Neural-network predictions for real and hypothetical materials (not calculations).

Li2NiGeO4 (space group Pna21), (210) surface, from the bulk band edges by ML-r²SCAN+U -> VBM depth below vacuum 6.2 eV
(0001) NaNdSe<sub>2</sub> surface (space group No. 166), from the bulk band edges by ML-HSE06 (remark: 4f levels left out) -> VBM depth below vacuum 4.0 eV
CdS2O7 (space group P21/c), (10-3) surface, from the bulk band edges by ML-r²SCAN -> VBM depth below vacuum 9.0 eV
(110) BO<sub>2</sub> surface (space group No. 12), from the bulk band edges by ML-r²SCAN+rVV10 -> VBM depth below vacuum 8.3 eV
Rb4TiFe2PoO9 (space group P21), (100) surface, from the bulk band edges by ML-HSE06 -> VBM depth below vacuum 4.8 eV
Rb2LiDy(BO3)2 (space group P21/c), (10-2) surface, from the bulk band edges by ML-r²SCAN (remark: 4f levels left out) -> VBM depth below vacuum 5.0 eV
(10-2) RaBi<sub>2</sub>B<sub>4</sub>O<sub>10</sub> surface (space group No. 14), from the bulk band edges by ML-r²SCAN -> VBM depth below vacuum 5.7 eV
(201) PuS<sub>2</sub> surface (space group No. 12), from the bulk band edges by ML-r²SCAN+rVV10 -> VBM depth below vacuum 5.9 eV